Estimated by a model fitted to DFT

estimated r2SCAN+rVV10 gives NbAs(001) with a NiSi(001) overlayer an interfacial work of separation of 4.01 J/m2. estimated r2SCAN+rVV10 gives Bi$_2$O$_2$S(021) with a Ni$_3$N(11$\bar{2}$1) overlayer (remark: this method failed a lab check: work of separation) an interfacial work of separation of 1.23 J/m2. estimated r2SCAN+rVV10 gives Re(0001) with a LaPd$_3$(110) overlayer an interfacial work of separation of 3.47 J/m2. estimated r2SCAN+rVV10 predicts that Ru(10$\bar{1}$1) with a ZrMo$_2$(111) overlayer has an interfacial work of separation of 6.17 J/m2. estimated r2SCAN+rVV10 predicts that P63/mmc SrAgP(10-14) on Pm-3m RbCaF3(100) has an interfacial work of separation of 0.88 J/m2. estimated r2SCAN+rVV10 gives Ni(111) on a HfN(110) substrate (remark: this method has passed no lab check, and failed one on pairs that react) an interfacial work of separation of 3.89 J/m2. estimated r2SCAN+rVV10 predicts that NiPS$_3$(001) with a NiAl(110) overlayer (remark: this method failed a lab check: work of separation) has an interfacial work of separation of 0.42 J/m2. estimated r2SCAN+rVV10 gives NaInSe$_2$(10$\bar{1}$1) with a NiAl(110) overlayer (remark: this method failed a lab check: work of separation) an interfacial work of separation of 0.57 J/m2. estimated r2SCAN+rVV10 gives CuPd(110) on HfO2(001) (tetragonal zirconia structure) (remark: this method failed a lab check: a work of adhesion's change between two substrates) an interfacial work of separation of 1.21 J/m2. estimated r2SCAN+rVV10 gives P4/mmm CoPt(001) on P-31c Ti3O(10-10) an interfacial work of separation of 4.63 J/m2. estimated r2SCAN+rVV10 gives I-42d CuGaS2(101) on Pm-3m TlBr(110) an interfacial work of separation of 0.52 J/m2. estimated r2SCAN+rVV10 predicts that hexagonal ZnS(10$\bar{1}$0) with a tetragonal ZrO$_2$(101) overlayer has an interfacial work of separation of 0.94 J/m2. estimated r2SCAN+rVV10 predicts that Sc(0001) on an AlF$_3$(11$\bar{2}$0) substrate (remark: this method failed a lab check: a work of adhesion's change between two substrates) has an interfacial work of separation of 1.33 J/m2. estimated r2SCAN+rVV10 predicts that Sc(0001) on NbN(001) (rock salt structure) (remark: this method has passed no lab check, and failed one on pairs that react) has an interfacial work of separation of 3.19 J/m2. estimated r2SCAN+rVV10 gives CoSi(110) with a Ta$_2$Ni(110) overlayer an interfacial work of separation of 4.92 J/m2. estimated r2SCAN+rVV10 gives Si$_3$Ge(210) [diamond structure (310)] with a Zr$_2$Ni(110) overlayer (remark: this method failed a lab check: work of separation) an interfacial work of separation of 3.86 J/m2.